Estimated by a model fitted to DFT

compound, space group, case, theory, result
rutile GeO2, -, "Be at a Ge site next to an extra, interstitial Ge atom", estimated HSE06, binding energy of the neutral pair 8.45 eV
baddeleyite-type HfO2, -, substitutional boron on the hafnium sublattice paired with nitrogen on the oxygen site, ML-estimated HSE06, binding energy evaluated at the host's own trapped hole's level 3.02 eV
zinc-blende InP, F-43m, N substituting for P next to a Cu_i interstitial, ML-HSE06, charge-neutral pair binding energy 0.12 eV
bixbyite In2O3, Ia-3, complex of N at an O site and interstitial Cu, ML-estimated HSE06, "complex binding energy, N_O(+2) + Cu_i(+2) → N_O–Cu_i(+4) -0.86 eV"
"Hf0.5Zr0.5O2 in hafnia's polar orthorhombic form, with Hf and Zr in alternate (001) planes", -, Fe on Hf's site next to Zn on Hf's site, ML-predicted HSE06, pair binding energy at total charge -4 -0.39 eV
β-Ga2O3, -, Sr occupying one Ga site next to Sn on the Ga sublattice, surrogate HSE06, binding energy when E_F lies at the conduction band's bottom 0.37 eV
m-ZrO2, -, complex of Hf on the Zr site and substitutional Na on the Zr sublattice, ML-estimated HSE06, charge-conserving binding energy for Hf_Zr(0) + Na_Zr(+1) → Hf_Zr–Na_Zr(+1) -0.06 eV
w-AlN, -, vacancy of Al next to a vacancy of Al, estimated HSE06, neutral-state association energy 0.84 eV
molybdenite (MoS2), P63/mmc, P on S's site next to interstitial Cl, estimated HSE06, pair binding energy for a Fermi level at the valence band's top 1.1 eV
ZrSiO4, I41/amd, C on Zr's site next to Mg on Si's site, surrogate HSE06, neutral binding energy 2.1 eV
ZB GaAs, -, Mg_Ga substitution next to Nb at a Ga site, estimated HSE06, defect-pair binding energy for Mg_Ga(-1) + Nb_Ga(+1) → Mg_Ga–Nb_Ga(0) 0.33 eV
wurtzite GaN, -, first-neighbour pair formed by Zr at a site normally held by Ga and the N interstitial, ML-HSE06, binding energy (positive if they attract) (Zr_Ga(+1) + N_i(-1) → Zr_Ga–N_i(0)) 1.51 eV
4H-SiC, -, Si_C-Co_i complex, ML-estimated HSE06, neutral-state association energy 0.45 eV
α-Al2O3, -, complex of potassium on the aluminum site and yttrium replacing an aluminum atom, ML-HSE06, binding energy (positive if they attract) (K_Al(0) + Y_Al(0) → K_Al–Y_Al(0)) 0.58 eV
wurtzite ZnO, P63mc, first-neighbour pair formed by an extra Cu atom between lattice sites and one F atom in place of a host O atom, estimated HSE06, binding energy (positive if they attract) (F_O(+1) + Cu_i(+2) → F_O–Cu_i(+3)) -1.08 eV
CuAu-I ordered InGaAs2, -, "Sc occupying one Ga site with the Fe_Ga substitutional defect as its nearest neighbour, an ordered alloy", ML-HSE06, binding energy of the -1 complex 0.02 eV
hexagonal La2O3, P-3m1, Cl occupying one O site next to one Lu atom in place of a host La atom, ML-HSE06, pair binding energy at total charge -1 0.54 eV
zinc-blende GaP, -, V_P defect with Sn on the Ga sublattice as its nearest neighbour, estimated HSE06, "energy lowering upon pairing, Sn_Ga(+1) + v_P(-2) → Sn_Ga–v_P(-1) 1.59 eV"
α-quartz SiO2, P3221, vacancy of O next to interstitial C, surrogate HSE06, binding energy (positive if they attract) (Fermi level at the valence band's top) -2.29 eV
h-BN, P63/mmc, F at a site normally held by N paired with the Al_B substitutional defect at nearest-neighbour distance, ML-predicted HSE06, Fermi-level-dependent binding energy at the valence band's top 1.43 eV
wurtzite BeO, -, C_Be substitutional defect directly beside H at an interstitial site, ML-predicted HSE06, energy released by the reaction C_Be(0) + H_i(-1) → C_Be–H_i(-1) 2.63 eV
"crystalline InGaZnO4, with Ga and Zn ordered in rows", -, nearest-neighbor pair of a vacant Ga site and a vacancy on the Ga site, estimated HSE06, energy released by the reaction v_Ga(-1) + v_Ga(0) → v_Ga–v_Ga(-1) 1.38 eV
zinc-blende ZnSe, -, interstitial Be beside substitutional Cd on the Zn sublattice, ML-estimated HSE06, binding energy for all-neutral constituents 0.17 eV
diamond cubic Si, Fd-3m, first-neighbour pair formed by Se substituting for Si and Sb at a site normally held by Si, ML-HSE06, "binding energy, neutral complex from neutral partners 0.78 eV"